Estimates, from a fitted model

# ML-estimated band gap [eV]; ML-estimated formation enthalpy [eV/at.]
Ga1 Se2 (space group P2_1/c, #14): 1.95 -0.60
Cu2Pb0.9Ba0.1O2: 1.93 -0.87
Cd0.8Mg0.2Te: 1.84 -0.60
Gd2 Li2 O6 Si1: 6.51 -3.30
Ga1.01Cu0.7Se2.3: 1.43 -0.59
NaY0.2Nd0.8S2: 3.43 -2.06
LaCuS0.85Se0.15O: 2.98 -2.28
Ca0.17I2Pb0.83: 2.58 -0.76
Ce1 Er1 Se3: 1.11 -2.13
YSc6BSe4O17: 4.53 -2.75
Lu0.7Pr0.3VO4 (space group I41/amd): 3.53 -3.14
Sr0.97La0.03ZrO3: 5.63 -3.67
Ba2PbS4: 1.83 -1.53
Zn0.99Cu1.96Si0.518Ge0.28P0.222Se4: 1.71 -0.47
CsZnBO3: 4.65 -2.29
NdMn3H6O15: 2.01 -1.38